Learned estimates of DFT results (not calculations):

With ML-DFT (r2SCAN), we obtain for ScInAl2O6 in P-3m1 a r2SCAN electronic dielectric constant of 3.75.

With ML-r2SCAN+rVV10, we obtain for single-layer Bi2Te3/RuO2(110) an unrelaxed work of adhesion of 0.57 J/m^2.

With ML-DFT (r2SCAN), we obtain for a (1-10) slab of Th7Zr3O20 in P-1 (from the bulk band edges) a valence band maximum below the vacuum level of 6.30 eV.

Calculations on Ag with Ba in solid solution (650 K) with ML-DFT (r2SCAN) yield a ΔG_seg at grain boundaries of -1.34 eV.

With ML-DFT (r2SCAN), we obtain for Cu2Al2TeS3 in C2 (at 300 K) a lattice thermal conductivity without isotope scattering of 5.5 W/(m·K).

Calculations on AlF3 in Pm-3m with ML-DFT (r2SCAN) yield an elastic shear modulus of 85 GPa.

With ML-DFT (r2SCAN), we obtain for La3Ni2Ga2N3 in I4/mmm a plasma frequency of 3.46 eV.

With ML-DFT (r2SCAN), we obtain for La2CuF7 in C2/c a compression modulus of 71 GPa.